Machine-learning estimates, not calculations

## ZnS, Al_Zn–V_Zn pair in charge state -1, zinc-blende
ML-estimated r2SCAN results
activation energy for migration: 1.63 eV

## CdTe in F-43m, W_i^+3, zinc-blende
ML-HSE06 results
migration barrier: 1.37 eV

## 4H-SiC, interstitial O atoms in charge state +2
ML-predicted r2SCAN results
migration barrier: 2.65 eV

## Si2N2O in Cmc21, diffusing Hf interstitials carrying total charge +4, orthorhombic
estimated HSE06 results
hopping barrier for long-range diffusion: 1.55 eV

## ZnO in P63mc, Nb migration by the interstitial mechanism, wurtzite, charge +2
estimated r2SCAN results
migration energy: 0.94 eV

## anatase TiO2, Mo(i) [+6]
ML-r2SCAN results
diffusion barrier: 2.28 eV

## SnO in P4/nmm, Cr_i(+1), tetragonal
estimated r2SCAN results
long-range migration barrier: 0.64 eV

## Ti in P63/mmc, As hopping via vacancies, hcp, on Ti's site, paired with a vacancy of Ti
estimated r2SCAN results
diffusion barrier: 1.01 eV

## Ga2O3, interstitial Co atoms with charge 0, β-phase
ML-predicted HSE06 results
migration enthalpy: 0.05 eV

## ZnSe, Pd_i, q = +2, zinc-blende
estimated r2SCAN results
migration energy: 0.74 eV

## GeO2 in P42/mnm, substitutional In on the Ge sublattice diffusing with a Ge vacancy in charge state -5, rutile
ML-r2SCAN results
kinetic barrier to long-range diffusion: 2.52 eV

## YOF in R-3m, interstitially diffusing W [+6], rhombohedral
estimated r2SCAN results
kinetic barrier to long-range diffusion: 2.47 eV

## TaC, F atom at an interstitial site, rock-salt
estimated r2SCAN results
hopping barrier for long-range diffusion: 1.15 eV

## NiSi, vacancy-mediated P_Ni (V_Ni partner), orthorhombic
ML-predicted r2SCAN results
long-range migration barrier: 2.2 eV

## zinc-blende InP, H on interstitial sites carrying total charge -1
surrogate r2SCAN results
kinetic barrier to long-range diffusion: 1.12 eV

## zinc-blende BAs, mobile interstitial Ti, q = +3
ML-r2SCAN results
migration barrier: 2.56 eV

## Si3N4 in P63/m, migration of interstitial germanium, β-phase, charge +4
ML-predicted r2SCAN results
migration barrier: 0.55 eV

## CaF2 in Fm-3m, Ta_i(+2), fluorite-type
ML-HSE06 results
kinetic barrier to long-range diffusion: 2.2 eV